Estimates for ideal, clean interfaces

P6/mmm TaB2(10-12) on Fm-3m NbN(100) by ML-estimated r2SCAN+rVV10 => ideal work of separation 4 J/m²
tantalum borate (100)/silver phosphate (110) interface by ML-estimated r2SCAN+rVV10 => ideal work of separation 0.9 J/m²
molybdenum (100)/thorium monotelluride (100) interface by ML-estimated r2SCAN+rVV10 => ideal work of separation 3.7 J/m²
thorium oxysulfide (001)/tetragonal lead titanate (100) interface by ML-estimated r2SCAN+rVV10 => ideal work of separation 1 J/m²
Cmcm YGe3(001) on P-421m BaS3(100) by ML-estimated r2SCAN+rVV10 (remark: this method failed a lab check: work of separation) => ideal work of separation 1.3 J/m²
vanadium nitride (100)/LuMg (110) interface by ML-estimated r2SCAN+rVV10 => ideal work of separation 2.6 J/m²
TiAlN2 (001) [rock salt (100)]/copper aluminum disulfide (110) interface by ML-estimated r2SCAN+rVV10 (remark: this method failed a lab check: work of separation) => ideal work of separation 1.1 J/m²
tetrapalladium sulfide (110)/BaPd (010) interface by ML-estimated r2SCAN+rVV10 => ideal work of separation 2.2 J/m²
R-3m PdCoO2(0001) on R-3m YOF(01-12) by ML-estimated r2SCAN+rVV10 (remark: this method failed a lab check: work of separation) => ideal work of separation 1.6 J/m²
palladium monogermanide (111)/calcium oxide (100) interface by ML-estimated r2SCAN+rVV10 (remark: this method failed a lab check: work of separation) => ideal work of separation 1 J/m²
lanthanum (111) in contact with polar orthorhombic hafnia-structured hafnium oxide (100) by ML-estimated r2SCAN+rVV10 (remark: this method failed a lab check: a work of adhesion's change between two substrates) => ideal work of separation 1.8 J/m²
iron platinum (100)/lithium bromide (110) interface by ML-estimated r2SCAN+rVV10 (remark: this method failed a lab check: work of separation) => ideal work of separation 1 J/m²
TiIr3 (110)/TbMg (100) interface by ML-estimated r2SCAN+rVV10 => ideal work of separation 4.4 J/m²
cobalt distannide (101)/strontium hydride bromide (001) interface by ML-estimated r2SCAN+rVV10 (remark: this method failed a lab check: work of separation) => ideal work of separation 0.2 J/m²
nickel (111) in contact with osmium dioxide (101) by ML-estimated r2SCAN+rVV10 (remark: this method has passed no lab check, and failed one on pairs that react) => ideal work of separation 2.8 J/m²
palladium diantimonide (111)/SrSi6N8 (010) interface by ML-estimated r2SCAN+rVV10 (remark: this method failed a lab check: work of separation) => ideal work of separation 1.6 J/m²
P4/mmm TiAlN2(001) [rock salt (100)] on Pm-3m NdB6(111) by ML-estimated r2SCAN+rVV10 => ideal work of separation 1.7 J/m²
vanadium (110)/yttrium monosilicide (001) interface by ML-estimated r2SCAN+rVV10 => ideal work of separation 2.9 J/m²
I4/mmm In(101) on Pm-3m PaIr3(100) by ML-estimated r2SCAN+rVV10 => ideal work of separation 3.6 J/m²
Y2BiO2 (001)/iron (100) interface by ML-estimated r2SCAN+rVV10 => ideal work of separation 2.2 J/m²
ε-GaSe (0001)/BaCu4S3 (010) interface by ML-estimated r2SCAN+rVV10 => ideal work of separation 0.4 J/m²
dimolybdenum nitride (001)/lanthanum hexaboride (111) interface by ML-estimated r2SCAN+rVV10 => ideal work of separation 2.2 J/m²
potassium (110) in contact with iridium oxide (100) by ML-estimated r2SCAN+rVV10 (remark: this method has passed no lab check, and failed one on pairs that react) => ideal work of separation 2.2 J/m²
Ti2AlC (0001)/sodium yttrium sulfide (10-14) interface by ML-estimated r2SCAN+rVV10 (remark: this method failed a lab check: work of separation) => ideal work of separation 1.6 J/m²